Surrogate-model predictions

compound & case & functional & remark & result \\
\hline
monoclinic HfO2 & Ta_Hf-Li_i complex & ML-estimated HSE06 & shallow levels aren't counted & ε(0/-1) above the valence band maximum 5.58 eV \\
β-Ga2O3 & W on Ga's site next to interstitial Ga & ML-predicted HSE06 & shallow levels aren't counted & energy of the +5/+4 transition above the valence band top 1.46 eV \\